ML-estimated band gap E_g of La2Se2.6S0.4 is 1.8 eV at RT.
It is known that As11 Ba14 Mn1 has an ML-estimated bulk modulus of 30 GPa.
<!-- Sr2Lu4W2Se3S9 ML-estimated band gap E_g: 0.62 electron-volts -->
Key facts about Ba2 Ir1 Mg1 O6
• ML-estimated volume per atom: 13.24 Å³